Ce3Y2AlTl4S11 (C2/c)
functional: ML-r2SCAN+rVV10
energy of formation: -1.71 eV per atom